{"formula": "graphite–Bi2Se3 monolayer interface", "xc": "ML-r2SCAN+rVV10 with HSE06 band edges", "remark": "this method failed a lab check", "electron barrier [eV]": -0.6}
{"formula": "TiTe4As2P", "sg": "C2/m", "xc": "ML-r2SCAN+rVV10", "formation energy [eV per atom]": -0.2}
{"formula": "Cu2AlO5", "sg": "P21/c", "xc": "ML-r²SCAN", "predicted band gap [eV]": 0.1}
{"formula": "ZrZn2GaFe2Au2", "sg": "P1", "xc": "ML-HSE06", "predicted band gap [eV]": 0.0}
{"formula": "Li4Ca12ScTl", "sg": "P-3m1", "xc": "ML-r²SCAN", "formation energy [eV per atom]": 0.0}
{"formula": "Sr2InAlTe5", "sg": "Cmc21", "xc": "ML-r2SCAN+rVV10", "mean lattice thermal conductivity with one isotope of each element at 300 K by the Boltzmann equation in r2SCAN [W/(m K)]": 0.7}
{"formula": "RhSi on H-terminated diamond(001)", "xc": "ML-r²SCAN", "interface energy [J/m²]": 1.9}
{"formula": "ordered U2W0.5Mo0.5", "sg": "P6/mmm", "xc": "ML-r²SCAN", "formation energy [eV per atom]": 0.1}
{"formula": "Y2FeSbO7", "sg": "Imma", "xc": "ML-r2SCAN+U and HSE06", "electronic permittivity": 4.2}
{"formula": "LiNi7", "sg": "Fm-3m", "xc": "ML-r²SCAN", "bulk modulus [GPa]": 184}
{"formula": "Pnma NiSi(001) grown on Pnma CaH2(011)", "xc": "ML-r2SCAN+rVV10", "remark": "this method failed a lab check", "work of separation [J/m²]": 1.7}
{"formula": "Li6La2Y3Nb9S30", "sg": "P1", "xc": "ML-DD-r2SCANH with spin-orbit coupling", "predicted band gap [eV]": 1.2}
{"formula": "NaLiBaMgP2", "sg": "Pmc21", "case": "at T = 300 K", "xc": "ML-r²SCAN", "isotopically pure lattice thermal conductivity [W/(m K)]": 2.4}
{"formula": "Sb2AsS2", "sg": "C2/m", "case": "Cl on S's site", "xc": "ML-r2SCAN+rVV10 with HSE06 band edges", "remark": "further charges may be stable", "transition level above valence band (+1/0) [eV]": 0.6}
{"formula": "AlSe (aluminum monoselenide)", "sg": "C2/m", "case": "substitutional oxygen on the selenium site, optimal growth conditions for forming the defect", "xc": "ML-r2SCAN+rVV10 with HSE06 band edges", "remark": "further charges may be stable", "formation energy with Fermi level in mid gap [eV]": 1.3}
{"formula": "TmCrO3", "sg": "Pnma", "case": "Zr on Tm's site", "xc": "ML-DD-RSH-CAM", "remark": "further charges may be stable; 4f levels left out", "transition level above valence band (0/-1) [eV]": 5.4}